lead hydroxide bromide (Pb(OH)Br) in C2/m was studied in ML-r2SCAN, where its conduction-band effective mass equals 0.5 m₀.
the orthorhombic Ca₂Si(011)/cubic HfPdSn(110) interface was studied in ML-r²SCAN+rVV10 with HSE06 band edges, where its valence band step from HfPdSn to Ca₂Si equals 0.0 eV.